ML estimates for possibly hypothetical materials.

formula & space group & system & theory & remark & result \\
\hline
Ag1 Cd1 Ga1 Hg1 S4 & P1 & point defect In$_{\mathrm{Cd}}$, at the defect's most favorable μ limit & ML-r2SCAN+rVV10 with HSE06 band edges & further charges may be stable & formation energy (charge 0, Fermi level at VBM) 0.67 eV \\
In1 K7 Se8 Zn4 & Pm & - & ML-r2SCAN shifted to the HSE06 gap & - & long-wavelength refractive index 2.19 \\